A fitted model's guesses (not calculations):

- Hg0.1875Zn0.625Cd0.1875S0.4375Se0.5625–In0.25Al0.75As heterointerface, pseudomorphic on GaAs(001): ML-HSE06 + spin-orbit coupling (remark: this method failed a lab check) conduction-band edge of the second layer above that of the first layer 0.7 eV
- Al0.5Ga0.5As0.3125P0.6875–ZnSe heterointerface, pseudomorphic on InP(001): ML-HSE06 + spin-orbit coupling (remark: this method failed a lab check) conduction-band edge of the second layer above that of the first layer 0.0 eV
- In0.8125Ga0.1875As/AlAs0.0625Sb0.9375 on GaSb(001): ML-HSE06 + spin-orbit coupling (remark: this method failed a lab check) conduction-band edge of the second layer above that of the first layer 1.4 eV
- In0.375Al0.4375Ga0.1875As–In0.875Al0.125As heterointerface, pseudomorphic on Al0.75Ga0.25Sb(001): ML-HSE06 + spin-orbit coupling (remark: this method failed a lab check) conduction-band edge of the second layer above that of the first layer -0.4 eV
- ZnS0.25Se0.625Te0.125–GaAs0.75P0.25 heterointerface, pseudomorphic on GaAs(001): ML-HSE06 + spin-orbit coupling (remark: this method failed a lab check) conduction-band edge of the second layer above that of the first layer 0.0 eV
- GaAs0.1875Sb0.8125–InAs0.0625P0.9375 heterointerface, pseudomorphic on GaSb(001): ML-HSE06 + spin-orbit coupling (remark: this method failed a lab check) conduction-band edge of the second layer above that of the first layer -0.2 eV
- In0.75Ga0.25As0.625P0.375/Al0.0625Ga0.9375As0.5625Sb0.4375 on InP(001): ML-HSE06 + spin-orbit coupling (remark: this method failed a lab check) conduction-band edge of the second layer above that of the first layer 0.4 eV
- GaAs0.875P0.125–AlP heterointerface, pseudomorphic on GaAs0.33P0.67(110): ML-HSE06 + spin-orbit coupling (remark: this method failed a lab check) conduction-band edge of the second layer above that of the first layer -0.5 eV
- Zn0.5625Cd0.25Mg0.1875Te–AlAs0.125Sb0.875 heterointerface, pseudomorphic on Al0.8125Ga0.1875Sb(001): ML-HSE06 + spin-orbit coupling (remark: this method failed a lab check) conduction-band edge of the second layer above that of the first layer 0.0 eV
- Si0.5Ge0.5–Si0.625Ge0.375 heterointerface, pseudomorphic on Sn(001): ML-HSE06 + spin-orbit coupling (remark: this method failed a lab check) conduction-band edge of the second layer above that of the first layer -0.1 eV
- Zn0.25Mg0.75S0.75Se0.25–ZnSe heterointerface, pseudomorphic on Ge(110): ML-HSE06 + spin-orbit coupling (remark: this method failed a lab check) conduction-band edge of the second layer above that of the first layer -0.4 eV
- Hg0.3125Mg0.6875S–In0.375Al0.3125Ga0.3125P heterointerface, pseudomorphic on GaAs(001): ML-HSE06 + spin-orbit coupling (remark: this method failed a lab check) conduction-band edge of the second layer above that of the first layer 0.6 eV
- In0.25Al0.5625Ga0.1875N/Al0.9375Ga0.0625N on GaN(10−10): ML-HSE06 + spin-orbit coupling (remark: this method failed a lab check) conduction-band edge of the second layer above that of the first layer 1.2 eV
- ZnS0.0625Se0.875Te0.0625–GaAs0.25P0.625Sb0.125 heterointerface, pseudomorphic on Ge(001): ML-HSE06 + spin-orbit coupling (remark: this method failed a lab check) conduction-band edge of the second layer above that of the first layer 0.1 eV
- Al0.375Ga0.625As0.25Sb0.75/In0.125Al0.875Sb on AlAs0.125Sb0.875(001): ML-HSE06 + spin-orbit coupling (remark: this method failed a lab check) conduction-band edge of the second layer above that of the first layer 0.4 eV
- In0.5625Al0.4375As0.9375P0.0625–In0.4375Ga0.5625As0.9375Sb0.0625 heterointerface, pseudomorphic on Ge(110): ML-HSE06 + spin-orbit coupling (remark: this method failed a lab check) conduction-band edge of the second layer above that of the first layer -0.3 eV
- GaSb–In0.5Al0.5P heterointerface, pseudomorphic on GaP(001): ML-HSE06 + spin-orbit coupling (remark: this method failed a lab check) conduction-band edge of the second layer above that of the first layer 0.0 eV
- InP–Al0.1875Ga0.8125As heterointerface, pseudomorphic on InP(001): ML-HSE06 + spin-orbit coupling (remark: this method failed a lab check) conduction-band edge of the second layer above that of the first layer 0.1 eV
- In0.6875Al0.3125As/InAs on InP(001): ML-HSE06 + spin-orbit coupling (remark: this method failed a lab check) conduction-band edge of the second layer above that of the first layer -0.4 eV
- ZnSe0.25Te0.75/ZnSe on GaAs(001): ML-HSE06 + spin-orbit coupling (remark: this method failed a lab check) conduction-band edge of the second layer above that of the first layer -0.5 eV
- ZnSe–In0.75Al0.1875Ga0.0625As heterointerface, pseudomorphic on GaAs(001): ML-HSE06 + spin-orbit coupling (remark: this method failed a lab check) conduction-band edge of the second layer above that of the first layer -0.5 eV
- In0.8125Ga0.1875As0.1875P0.8125–AlP heterointerface, pseudomorphic on In0.9375Ga0.0625P(110): ML-HSE06 + spin-orbit coupling (remark: this method failed a lab check) conduction-band edge of the second layer above that of the first layer 0.1 eV
- GaP0.1875Sb0.8125–InAs heterointerface, pseudomorphic on GaAs(001): ML-HSE06 + spin-orbit coupling (remark: this method failed a lab check) conduction-band edge of the second layer above that of the first layer -0.8 eV
- Mg0.375Zn0.625O–Al0.25Ga0.75N heterointerface, pseudomorphic on GaN(10−10): ML-HSE06 + spin-orbit coupling (remark: this method failed a lab check) conduction-band edge of the second layer above that of the first layer 0.1 eV
- In0.4375Ga0.5625As0.5Sb0.5–AlAs heterointerface, pseudomorphic on InP(001): ML-HSE06 + spin-orbit coupling (remark: this method failed a lab check) conduction-band edge of the second layer above that of the first layer 0.3 eV
- Al0.5625Ga0.4375As–In0.25Al0.6875Ga0.0625As0.375P0.625 heterointerface, pseudomorphic on GaAs(001): ML-HSE06 + spin-orbit coupling (remark: this method failed a lab check) conduction-band edge of the second layer above that of the first layer -0.3 eV
- In0.0625Al0.0625Ga0.875Sb–InAs0.3125P0.6875 heterointerface, pseudomorphic on GaSb(110): ML-HSE06 + spin-orbit coupling (remark: this method failed a lab check) conduction-band edge of the second layer above that of the first layer -0.8 eV
- GaAs–In0.25Al0.3125Ga0.4375As heterointerface, pseudomorphic on GaAs(001): ML-HSE06 + spin-orbit coupling (remark: this method failed a lab check) conduction-band edge of the second layer above that of the first layer 0.1 eV
- Al0.375Ga0.625As–Al0.25Ga0.75As heterointerface, pseudomorphic on In0.375Ga0.625As(001): ML-HSE06 + spin-orbit coupling (remark: this method failed a lab check) conduction-band edge of the second layer above that of the first layer -0.1 eV
- In0.1875Al0.125Ga0.6875As0.375P0.625–Cd0.5625Mg0.4375S heterointerface, pseudomorphic on AlAs(001): ML-HSE06 + spin-orbit coupling (remark: this method failed a lab check) conduction-band edge of the second layer above that of the first layer -0.4 eV
- GaP–In0.3125Ga0.6875As0.9375P0.0625 heterointerface, pseudomorphic on In0.125Al0.875As(001): ML-HSE06 + spin-orbit coupling (remark: this method failed a lab check) conduction-band edge of the second layer above that of the first layer -0.3 eV
- GaSb–CdS0.0625Se0.9375 heterointerface, pseudomorphic on InAs(001): ML-HSE06 + spin-orbit coupling (remark: this method failed a lab check) conduction-band edge of the second layer above that of the first layer -0.7 eV